{"formula": "AgKZnTiSe₄", "sg": "I-4, tetragonal", "xc": "ML-DFT-r2SCAN", "modulus of elasticity in shear [GPa]": 11.4}
{"formula": "NiRuPd₄", "sg": "P2₁/c, monoclinic", "xc": "ML-DFT-r2SCAN", "modulus of elasticity in shear [GPa]": 71}
{"formula": "Ba₈BiP₄", "sg": "C2/m, monoclinic", "xc": "ML-r2SCAN+rVV10", "modulus of elasticity in shear [GPa]": 6.5}
{"formula": "Y₄Mn₄Si₇", "sg": "I4/mmm, tetragonal", "xc": "ML-DFT-r2SCAN", "modulus of elasticity in shear [GPa]": 77}
{"formula": "Mg2Cu3Mo2Pd", "sg": "Pmm2", "xc": "ML-DFT-r2SCAN", "modulus of elasticity in shear [GPa]": 60}
{"formula": "BaAg₂GeF₈", "sg": "P2/m, monoclinic", "xc": "ML-DFT-r2SCAN", "modulus of elasticity in shear [GPa]": 13.1}
{"formula": "Li4LaSc3Se8", "sg": "P-1", "xc": "ML-r2SCAN+rVV10", "modulus of elasticity in shear [GPa]": 31.6}
{"formula": "Hf₂Re₃Mn", "sg": "P6₃/mmc, hexagonal", "xc": "ML-DFT-r2SCAN", "modulus of elasticity in shear [GPa]": 86}
{"formula": "Ca2YZn2Ni5", "sg": "Imma", "xc": "ML-DFT-r2SCAN", "modulus of elasticity in shear [GPa]": 42.9}
{"formula": "La₃NpCo₁₂Te₁₆", "sg": "P-42m, tetragonal", "xc": "ML-r2SCAN+rVV10", "modulus of elasticity in shear [GPa]": 28.1}
{"formula": "Ca₃MgPt₂Rh₈S₆", "sg": "R32, rhombohedral", "xc": "ML-DFT-r2SCAN", "modulus of elasticity in shear [GPa]": 46.4}
{"formula": "Sr₂GaSbO₆", "sg": "R-3, rhombohedral", "xc": "ML-DFT-r2SCAN", "modulus of elasticity in shear [GPa]": 82}
{"formula": "CdZn2As6", "sg": "Pna21", "xc": "ML-DFT-r2SCAN", "modulus of elasticity in shear [GPa]": 28.7}
{"formula": "CuPtSbTe3", "sg": "P212121", "xc": "ML-DFT-r2SCAN", "modulus of elasticity in shear [GPa]": 25.3}
{"formula": "Pb15Ca8PdW8O48", "sg": "Pmm2", "xc": "ML-r2SCAN+U", "modulus of elasticity in shear [GPa]": 39.7}
{"formula": "Ti₆Ir₂In", "sg": "C2/m, monoclinic", "xc": "ML-DFT-r2SCAN", "modulus of elasticity in shear [GPa]": 66}
{"formula": "YTi₂Ni₄Si₄", "sg": "Immm, orthorhombic", "xc": "ML-DFT-r2SCAN", "modulus of elasticity in shear [GPa]": 107}
{"formula": "Hf₄Co₃SiBRu", "sg": "Cmcm, orthorhombic", "xc": "ML-DFT-r2SCAN", "modulus of elasticity in shear [GPa]": 108}
{"formula": "Ba₂Ge₃O₈", "sg": "P4₃32, cubic", "xc": "ML-DFT-r2SCAN", "modulus of elasticity in shear [GPa]": 44.2}
{"formula": "Hg2GaTe3F", "sg": "C2", "xc": "ML-r2SCAN+rVV10", "modulus of elasticity in shear [GPa]": 13.3}
{"formula": "Y₃Sc₉Te₁₂P₄", "sg": "P31m, trigonal", "xc": "ML-DFT-r2SCAN", "modulus of elasticity in shear [GPa]": 30.3}
{"formula": "Ca6Zn2In16SbPt2", "sg": "Pmmm", "xc": "ML-DFT-r2SCAN", "modulus of elasticity in shear [GPa]": 27.3}
{"formula": "Hf2GaAl3", "sg": "R-3m", "xc": "ML-DFT-r2SCAN", "modulus of elasticity in shear [GPa]": 105}
{"formula": "Ca₉La₃Sc₂₀", "sg": "Pmmn, orthorhombic", "xc": "ML-DFT-r2SCAN", "modulus of elasticity in shear [GPa]": 20.9}